formula  symmetry  case  functional  remark  result
Mg₂InO₄  Fd3̄m, no. 227  neutral missing indium atom (v(In)), In-rich growth conditions  ML-r²SCAN  -  defect formation energy 7.58 eV
Ba₀.₅Pb₀.₅Zr₀.₅Ge₀.₅O₃/KTaO₃ interface, strained to SrTiO₃ (001)  -  -  an ML model of a dielectric-dependent hybrid+SOC  this method failed a lab check  hole barrier from the first layer into the second 0.90 eV
ordered In₀.₅Al₀.₅Sb  P4̄m2, no. 115  (112) slab  ML-r²SCAN  -  ionization energy 4.94 eV
Cd₃Al₂Ge₃O₁₂  Cmce, no. 64  -  ML-r2SCAN+rVV10  -  hole mass 5.2 m_e
TlAlP₂  Pmc2₁, no. 26  (120) slab  ML-r²SCAN  -  surface energy 0.60 J/m2
Mn₂Os₂NiGeSb  P6/mmm, no. 191  -  ML-r²SCAN  -  bulk modulus 170 GPa
Mg₃Ga₂NiSb₃Ru₃  F4̄3m, no. 216  -  ML-r²SCAN  -  energy of formation -0.27 eV/atom
amorphous La₂₂Sb₄₀Te₃₈  -  -  ML-r2SCAN+rVV10  a learned potential made the glass  Young's modulus 32.6 GPa
amorphous Si51Ge49 oxide  -  -  ML-r²SCAN  a learned potential made the glass  static dielectric constant 4.56
TaN(112̄0) [P6̄2m] on tetragonal Ca₄Sb₂O(001)  -  -  ML-r2SCAN+rVV10 with HSE06 band edges  this method failed a lab check  electron barrier 1.44 eV
KNbO3/BiAl0.25Sc0.75O3 on NaNbO3(001)  -  -  an ML model of a dielectric-dependent hybrid+SOC  this method failed a lab check  hole barrier from the first layer into the second -0.99 eV
Ga₂O₃(100) (β-gallia type)–AgMg(110) interface  -  -  ML-r2SCAN+rVV10 with HSE06 band edges  -  electron barrier 0.12 eV
P-3m1 HfS2(0001) on P-4m2 InGaSb2(112) [zincblende (110)]  -  -  ML-r2SCAN+rVV10  this method failed a lab check  work of separation 0.22 J/m²
P41212 TeO2(110) on Pnma YAlO3(001)  -  -  ML-r2SCAN+rVV10  this method failed a lab check  work of separation 1.28 J/m²
amorphous Si₀.₆₈La₀.₁₆Sc₀.₁₆O₁.₁₈₃N₀.₄₃₈  -  -  ML-r²SCAN  a learned potential made the glass  formation energy -2.62 eV/atom
Pt₂Si in contact with ZnO(101̄0)  -  -  ML-r²SCAN  -  interface energy 0.45 J/m²
C₂H₆O₆P₂Pu  P2₁/c, no. 14  -  ML-HSE  -  predicted band gap 3.27 eV
β-Al₀.₇₅In₀.₅Ga₀.₇₅O₃/β-AlGaO₃ interface, strained to β-Al₀.₂₅Ga₁.₇₅O₃ (001)  -  -  an ML model of a dielectric-dependent hybrid+SOC  this method failed a lab check  electron barrier from the first layer into the second 0.89 eV
amorphous (Ta₂O₅)₀.₃₇₅(La₂O₃)₀.₂₈₆(Ga₂O₃)₀.₁₂₅(TiO₂)₀.₂₁₄  -  -  ML-r²SCAN  a learned potential made the glass  predicted gap with tail states 3.65 eV
Be3Yb2O5Cl2  P21/m  -  ML-r²SCAN  -  hole mass 6.3 m_e
C₁₈H₁₆CdS₁₄O₂  P1̄, no. 2  -  ML-HSE  -  predicted band gap 2.19 eV
K₂PbNpS₄  P2/m, no. 10  -  ML-r2SCAN+rVV10  -  bulk modulus 42.3 GPa
TePN  Pm, no. 6  -  ML-HSE  -  predicted band gap 0.54 eV
TiCu in contact with Ge(111)  -  -  ML-r²SCAN  -  interface energy -0.36 J/m²